{"compound": "SrPd2Al2", "space_group": "P-3m1", "method": "ML-DFT (r2SCAN)", "root-mean-square Fermi velocity [×10⁵ m/s]": 7.68}
{"compound": "MnFe9Ge2", "space_group": "P4/mmm", "method": "ML-DFT (r2SCAN)", "root-mean-square Fermi velocity [×10⁵ m/s]": 3.15}
{"compound": "Hf3Fe3Ni4Pd6", "space_group": "Cmcm", "method": "ML-DFT (r2SCAN)", "root-mean-square Fermi velocity [×10⁵ m/s]": 3.16}
{"compound": "MgIn2Bi2", "space_group": "Cmcm", "method": "ML-r2SCAN+rVV10", "root-mean-square Fermi velocity [×10⁵ m/s]": 8.6}
{"compound": "Zn2Ni4GaAl", "space_group": "P-3m1", "method": "ML-DFT (r2SCAN)", "root-mean-square Fermi velocity [×10⁵ m/s]": 5.89}
{"compound": "NiIr5Pd4", "space_group": "P4/mmm", "method": "ML-DFT (r2SCAN)", "root-mean-square Fermi velocity [×10⁵ m/s]": 4.09}
{"compound": "Al2GaNiPt3", "space_group": "I4/mmm", "method": "ML-DFT (r2SCAN)", "root-mean-square Fermi velocity [×10⁵ m/s]": 7.21}
{"compound": "NbCo2Zn", "space_group": "P4/mmm", "method": "ML-DFT (r2SCAN)", "root-mean-square Fermi velocity [×10⁵ m/s]": 3.71}
{"compound": "AlCoRu", "space_group": "Imma", "method": "ML-DFT (r2SCAN)", "root-mean-square Fermi velocity [×10⁵ m/s]": 4.02}
{"compound": "Y3AlN2", "space_group": "P63/mmc", "method": "ML-DFT (r2SCAN)", "root-mean-square Fermi velocity [×10⁵ m/s]": 5.14}
{"compound": "Cu2In5Zn", "space_group": "Pbam", "method": "ML-DFT (r2SCAN)", "root-mean-square Fermi velocity [×10⁵ m/s]": 11.0}
{"compound": "La7In8SiGe4Au8", "space_group": "Cmcm", "method": "ML-DFT (r2SCAN)", "root-mean-square Fermi velocity [×10⁵ m/s]": 4.01}